# Properties predicted by machine learning

Formula, Theory, Remark, Hole Schottky barrier [eV]
"MgGeP₂ (001) [I-42d] covered by Cu₃Sn (001) [Pmmn], fit 3", ML-r2SCAN+rVV10 with HSE06 band edges, this method failed a lab check, 0.90
CuInO₂ (01-12) [R-3m] covered by TiN (100) [Fm-3m], ML-r2SCAN+rVV10 with HSE06 band edges, this method failed a lab check, 1.65
LiAlGe (110) [F-43m] covered by NbN (100) [Fm-3m], ML-r2SCAN+rVV10 with HSE06 band edges, this method failed a lab check, -0.05
Pm-3m Cu3Au(100) on P3121 GeO2(10-10), ML-r2SCAN+rVV10 with HSE06 band edges, this method failed a lab check, 3.88
Cmcm Pd3Te2(110) on I4/mmm Sm2O2Te(101), ML-r2SCAN+rVV10 with HSE06 band edges, this method failed a lab check; 4f levels left out, 0.42
PbI₂ (0001) [P6₃mc] covered by PtSe₂ (0001) [P-3m1], ML-r2SCAN+rVV10 with HSE06 band edges, this method failed a lab check, 1.72
Fm-3m Ag(110) on P42/m PdS(001), ML-r2SCAN+rVV10 with HSE06 band edges, this method failed a lab check, 0.93
Co₃O₄ (110) [Fd-3m] covered by Pb (110) [Fm-3m], ML-r2SCAN+rVV10 with HSE06 band edges, this method failed a lab check, 1.90
PbI₂ (0001) [P6₃mc] [4H polytype] covered by NiSi₂ (111) [Fm-3m], ML-r2SCAN+rVV10 with HSE06 band edges, this method failed a lab check, 2.17
Fd-3m YRh2(110) on F-43m NdPdBi(100), ML-r2SCAN+rVV10 with HSE06 band edges, this method failed a lab check; 4f levels left out, -0.19
"I4/mmm La2BiO2(103) on R-3m NaInSe2(01-12), fit 3", ML-r2SCAN+rVV10 with HSE06 band edges, this method failed a lab check, 1.85
RbNdSe₂ (10-14) [R-3m] covered by NbPd₃ (112) [I4/mmm], ML-r2SCAN+rVV10 with HSE06 band edges, this method failed a lab check; 4f levels left out, 1.86
Fm-3m Pt(111) on I4/mmm K2HgO2(001), ML-r2SCAN+rVV10 with HSE06 band edges, this method failed a lab check, 0.67
"P63/mmc Ti(10-11) on P21/c NdS2(010), fit 3", ML-r2SCAN+rVV10 with HSE06 band edges, this method failed a lab check; 4f levels left out, 1.32
CaMgC₂O₆ (21-34) [R-3] covered by Ti₈Se₃ (20-1) [C2/m], ML-r2SCAN+rVV10 with HSE06 band edges, this method failed a lab check, 5.30
Cu₂HgSiSe₄ (010) [Pmn2₁] covered by TaAs₂ (10-1) [C2/m], ML-r2SCAN+rVV10 with HSE06 band edges, this method failed a lab check, 0.76
Cu₂SiS₃ (010) [Cc] covered by Sn (110) [I4₁/amd], ML-r2SCAN+rVV10 with HSE06 band edges, this method failed a lab check, 0.90
Ag₃PSe₄ (010) [Pmn2₁] covered by NiSb₂ (010) [Pnnm], ML-r2SCAN+rVV10 with HSE06 band edges, this method failed a lab check, 0.78
R-3m Sb(0001) on R-3c LaAlO3(11-20), ML-r2SCAN+rVV10 with HSE06 band edges, this method failed a lab check, 3.41
Zn₂V₂O₇ (110) [C2/m] covered by HoS (100) [Fm-3m], ML-r2SCAN+rVV10 with HSE06 band edges, this method failed a lab check; 4f levels left out, 3.12
MgTe₂ (100) [Pa-3] covered by V₂GaC (0001) [P6₃/mmc], ML-r2SCAN+rVV10 with HSE06 band edges, this method failed a lab check, 0.78
"In₂O₃ (100) [Ia-3] covered by Mg (10-10) [P6₃/mmc], fit 2", ML-r2SCAN+rVV10 with HSE06 band edges, this method failed a lab check, 3.20
Pm-3m YB6(110) on P21/c SrBiO3(010), ML-r2SCAN+rVV10 with HSE06 band edges, this method failed a lab check, 1.07
BaMg₂P₂ (10-11) [P-3m1] covered by Hf₅Te₄ (100) [I4/m], ML-r2SCAN+rVV10 with HSE06 band edges, this method failed a lab check, 1.17